Compound  Space group  Case  Theory  Remark  Result
SnSb2O3(TeO3)  C2/m, monoclinic  -  ML-DFT (r2SCAN)  -  bulk modulus 26 GPa
Al2SiTeS3  Cmc2_1, orthorhombic  tellurium monovacancy  ML-hybrid DFT (HSE06)  further charges may be stable  transition level above valence band (0/-1) 1.7 eV
PON3F2  P-1  (01-3) surface  ML-r2SCAN+rVV10  -  ionization energy 8.5 eV
CdTe(111)B [F-43m] covered by AlN(11-20) [P6_3mc]  -  -  ML-r2SCAN+rVV10 with HSE06 band edges  -  valence offset (film less substrate) -1.5 eV
intermetallic La2ZnSn2  R-3m, rhombohedral  -  ML-DFT (r2SCAN)  -  shear modulus 30 GPa
silver tantalum oxide (AgTaO3)  R-3c, rhombohedral  (11-20)-oriented surface, from the bulk band edges  ML-DFT (r2SCAN)  -  ionization energy 6.4 eV
intermetallic FeTaPtCu  P4mm, tetragonal  -  ML-DFT (r2SCAN)  -  predicted band gap 0.0 eV
gadolinium tungsten oxide (Gd2W2O9)  Cmcm, orthorhombic  -  ML-DFT (r2SCAN)  -  electronic permittivity 4.8